According to ML-r²SCAN, amorphous lanthanum zirconium aluminum oxide (La0.57Zr0.31Al0.12O1.655) (remark: a learned potential made the glass) has an ε_s of 23.5. At the ML-r²SCAN+rVV10 level, Bi2MnLa6 (P-62m) shows a Drude plasma energy ħΩ_p of 1.56 eV. According to ML-r²SCAN with HSE06's shift, amorphous hafnium tantalum zirconium oxide (Hf0.56Ta0.41Zr0.03O2.205) (remark: a learned potential made the glass; this method failed a lab check) has an estimated optical band gap (Tauc) of 4.87 eV. According to ML-r²SCAN with hybrid band edges, the InP–Si0.8Sr0.2O1.8 interface (remark: a learned potential made the glass; this method failed a lab check) has a conduction-edge offset (insulator minus the semiconductor) of 3.75 eV. According to ML-r²SCAN, amorphous boron calcium zirconium oxide (B0.59Ca0.33Zr0.08O1.375) (remark: a learned potential made the glass) has an ε_s of 8.5. At the ML-r²SCAN level, the AlFe7(111) surface (I4/mmm) shows a surface formation energy of 2.50 J/m^2. At the ML-HSE06 level, F at the Se position in BiDy3K4Se8 (R-3m) (remark: further charges may be stable; 4f levels left out) shows a trap level E_t − E_v (0/-) of 2.39 eV. According to ML-HSE06, Mg7Mn2O10 (C2) has an estimated band gap E_g of 2.90 eV. According to ML-r²SCAN+rVV10, amorphous aluminum silicon tantalum oxide (Al0.43Si0.36Ta0.21O1.89) (remark: a learned potential made the glass) has a density of 3.90 g/cm^3. According to ML-r²SCAN+U, Ge15TeO32 (C2) has an estimated band gap E_g of 2.12 eV. According to ML-HSE06, NiSiTeO6 (P-31c) has an estimated band gap E_g of 4.70 eV. At the ML model of a dielectric-dependent hybrid+SOC level, the interface of CaTi0.25Zr0.75O3 with Sr0.5Ba0.5TiO3, coherently strained to (001)-oriented K0.5Ag0.5NbO3 (remark: this method failed a lab check) shows a VBM of the first layer relative to the second layer of -0.68 eV. At the ML-r²SCAN level, the Nb2Si(011) surface (Pnma) shows a meta-GGA (r2SCAN) adsorption energy for *S of -3.21 eV. According to ML-r²SCAN, MgSi2O5 (P-1) has a high-frequency dielectric constant of 2.79. At the ML-r²SCAN level, CuNi on top of HfO2, with 2 O/nm² at the interface (remark: a learned potential made the glass; this method failed a lab check) shows a Φ_m,eff of 4.73 eV. At the ML-r²SCAN with hybrid band edges level, the 4H-SiC–Sn0.1Ti0.9O2 interface (remark: a learned potential made the glass; this method failed a lab check) shows a conduction-edge offset (insulator minus the semiconductor) of -0.37 eV.